Surrogate-model predictions

Crystal, Functional, Remark, Work of separation [J/m²]
Ir(001) on V2C(111) (ζ-Fe2N structure), surrogate r2SCAN+rVV10, "this method has passed no lab check, and failed one on pairs that react", 5.18
film of Rh(111) on Ta2C(0001), surrogate r2SCAN+rVV10, "this method has passed no lab check, and failed one on pairs that react", 6.36
Pm-3m ZrRu(110) on Cmcm Ta3N5(001), surrogate r2SCAN+rVV10, this method failed a lab check: work of separation, 3.22
film of AgMg(110) on B-terminated VB2(0001), surrogate r2SCAN+rVV10, "this method has passed no lab check, and failed one on pairs that react", 2.74
orthorhombic NiGe(101)/rhombohedral RbDyO2(10-14) junction, surrogate r2SCAN+rVV10, this method failed a lab check: work of separation, 1.41
tetragonal Nb3Si2(111)/cubic Co(100) junction, surrogate r2SCAN+rVV10, -, 4.21
tetragonal NbIr(100)/cubic Cu(100) junction, surrogate r2SCAN+rVV10, -, 3.86
I4/m CsAgO(110) on R-3m CuAlO2(01-12), surrogate r2SCAN+rVV10, -, 0.46